Within ML-RPBE, CsC6(210) surface in Pm-3m is found to have a DFT (RPBE) adsorption energy for N* of 0.78 eV.
AcPtSi(10-12) surface in P6_3/mmc was studied in an ML model of the study of adsorption in HSE06+D4 (starting from r2SCAN's structures), where its adsorption energy E_ads of OH calculated using HSE06 with the D4 dispersion correction equals -1.74 eV.
Cu4Sc(110) surface in I4/mmm was studied in ML-RPBE, where its CO adsorption energy (RPBE) equals -1.21 eV.
Within an ML model of the study of adsorption in HSE06+D4 (starting from r2SCAN's structures), Al2BiSb(001) surface in I-42d is found to have a HSE06+D4 adsorption energy of sulfur of -0.90 eV.
Within ML-RPBE, La2Sn2S5(10-10) surface in P-3m1 is found to have a DFT (RPBE) adsorption energy for H* of 0.61 eV.
Au2ZrGa(110) surface in Fm-3m was studied in ML-RPBE, where its OOH adsorption energy (RPBE) equals 2.55 eV.
Within ML-RPBE, the (11-20) surface of V3Ru4Ge in R-3m is found to have an OH adsorption energy (RPBE) of -1.20 eV.
RhAl4(121) surface in I4/m was studied in ML-RPBE, where its OH adsorption energy (RPBE) equals -1.07 eV.
RhSb2As(100) surface in P4mm was studied in an ML model of the study of adsorption in HSE06 (starting from r2SCAN's structures), where its hybrid-DFT (HSE06) adsorption energy for *H equals -0.14 eV.
The (110) surface of ZnSnSb2 in I-42d was studied in an ML model of the study of adsorption in HSE06 (starting from r2SCAN+rVV10's structures), where its hybrid-DFT (HSE06) adsorption energy for *O equals 1.16 eV.
Within ML-DFT (r2SCAN), MgGa2O2(01-16) surface in P3m1 is found to have an adsorption energy of OOH calculated with the r²SCAN functional of 2.62 eV.
TaPd2(100) surface in P2/m was studied in ML-DFT (r2SCAN), where its r2SCAN-calculated fluorine adsorption energy ΔE_F equals -1.55 eV.
Within ML-RPBE, LuCo2Ge2(110) surface in I4/mmm is found to have an OH adsorption energy (RPBE) of -0.98 eV.
gallium ferrite(0001) surface in R-3 was studied in an ML model of the study of adsorption in HSE06+D4 (starting from r2SCAN's structures), where its adsorption energy E_ads of OH calculated using HSE06 with the D4 dispersion correction equals 1.41 eV.
The (118) surface of CaSc2Si2 in I4/mmm was studied in an ML model of the study of adsorption in HSE06 (starting from r2SCAN's structures), where its hybrid-DFT (HSE06) adsorption energy for *H equals -0.84 eV.
Within ML-BEEF-vdW, on RPBE's structures, Rh3Ge(101) surface in I4/mcm is found to have an energy of adsorption E_ad of hydrogen at the BEEF-vdW level of -0.48 eV.
Within ML-BEEF-vdW, on RPBE's structures, Mo7PtO16(010) surface in Immm is found to have a BEEF-vdW-computed energy of adsorption for CO of -1.14 eV.
Within ML-RPBE, MnGaO3(111) surface in Ibca is found to have a DFT (RPBE) adsorption energy for H* of -0.73 eV.
Within ML-RPBE, Ti3FeO(010) surface in Cmcm is found to have a DFT (RPBE) adsorption energy for H* of -0.90 eV.
Within ML-DFT (r2SCAN), the (111) surface of ScYFe2O6 in Pmc21 is found to have a r2SCAN-calculated hydrogen adsorption energy ΔE_H of -0.98 eV.
Within ML-BEEF-vdW, on RPBE's structures, the (101) surface of Fe4Pd5Ag in P4/mmm is found to have a BEEF-vdW-computed energy of adsorption for CO of -1.15 eV.
Within ML-RPBE, Cr2SnSe(10-10) surface in P6_3/mmc is found to have a DFT (RPBE) adsorption energy for Cl* of -1.08 eV.
Within ML-RPBE, NaLa5Y3Al4Br7(100) surface in Pm-3m is found to have a DFT (RPBE) adsorption energy for H* of -0.33 eV.
MgRh5In3(10-10) surface in P6_3/mcm was studied in ML-RPBE, where its OH adsorption energy (RPBE) equals 0.04 eV.